Approximate values: calculated results with some random noise added.

With the approximate HSE06 hybrid DFT functional, the transition level above valence band (+2/+1) for a silicon-on-hafnium antisite defect in zircon-type HfSiO4 (remark: the host may rearrange around Si_Hf(+2)) works out to about 0.95 eV.
Note that the approximate PBE0 transition level above valence band (0/-1) for B on Mg's site in MgO (Fm-3m) is 6.30 eV.
Density functional theory with approximate HSE06 hybrid DFT puts the transition level above valence band (-1/-2) for a complex of a nitrogen-site vacancy and beryllium at the boron position in hexagonal BN at about 5.8 eV.
Turning to a complex of an oxygen-site vacancy and a lanthanum-site vacancy in hexagonal La2O3 (P-3m1) (remark: the host may rearrange around v_La–v_O(+2); a lower state of v_La–v_O(+2) may be missing; the host may rearrange around v_La–v_O(+1)), the approximate r2SCAN meta-GGA transition level above valence band (+2/+1) amounts to about 0.2 eV.
For N on O's site next to N on O's site in monoclinic HfO2 (P21/c), the approximate r2SCAN meta-GGA transition level above valence band (+2/+1) is about 2.03 eV.
Turning to a complex of fluorine at the carbon position and arsenic at the silicon position in 4H-SiC, the approximate HSE06 hybrid DFT transition level above valence band (+2/+1) amounts to 2.2 eV.
The transition level above valence band (+1/-1) obtained with approximate r2SCAN meta-GGA for a complex of an oxygen-site vacancy and zinc at the gallium position in beta-Ga2O3 (C2/m) is 1.8 eV.
For the transition level above valence band (+5/+4) of a complex of an oxygen-site vacancy and nitrogen at the oxygen position in monoclinic HfO2 (remark: the host may rearrange around N_O–v_O(+5)), approximate PBE0 yields 1.43 eV.
For a complex of fluorine at an interstitial site and sulfur at the nitrogen position in GaN (remark: the host may rearrange around S_N–F_i(+2)), the transition level above valence band (+2/0) at the approximate r2SCAN meta-GGA level of theory is about -0.29 eV.
The short answer is that the approximate PBE0 transition level above valence band (-3/-4) for a complex of an aluminum-site vacancy and zinc at the aluminum position in AlN (remark: Zn_Al–v_Al(-4) may not be converged; Zn_Al–v_Al can rearrange into a lower defect) is 4.34 eV.
Entry for a complex of a boron substitutional and a gold substitutional in Si (remark: at or just beyond a band edge in HSE06): approximate r2SCAN meta-GGA transition level above valence band (+2/+1) = -0.64 eV.
Density functional theory with approximate PBE0 puts the transition level above valence band (+1/0) for a complex of zirconium at the silicon position and hafnium at the silicon position in α-quartz SiO2 (P3221) at about 0.8 eV.
Result for Ga on Si's site in alpha-quartz SiO2 (P3221), approximate r2SCAN meta-GGA level, transition level above valence band (+1/0): about -0.17 eV.
Within approximate HSE06 hybrid DFT, the transition level above valence band (+2/0) for a complex of a hafnium-site vacancy and titanium at the hafnium position in ferroelectric orthorhombic HfO2 (remark: Ti_Hf–v_Hf(+2) can rearrange into a lower defect; the host may rearrange around Ti_Hf–v_Hf(+2); the host may rearrange around Ti_Hf–v_Hf(0); Ti_Hf–v_Hf can rearrange into a lower defect) comes to about 1.08 eV.
Estimated transition level above valence band (+5/+3) for a complex of nitrogen at the oxygen position and carbon at the oxygen position in c-In2O3 (remark: C_O–N_O(+5) may not be converged) (approximate PBE0): about 2.16 eV.
Turning to a complex of silicon at the yttrium position and aluminum at the yttrium position in bixbyite Y2O3 (remark: the host may rearrange around Al_Y–Si_Y(+3)), the approximate HSE06 hybrid DFT transition level above valence band (+3/+2) amounts to about 1.32 eV.
System: a complex of beryllium at the boron position and beryllium at the boron position in h-BN; functional: approximate HSE06 hybrid DFT; transition level above valence band (0/-1): about 0.6 eV.
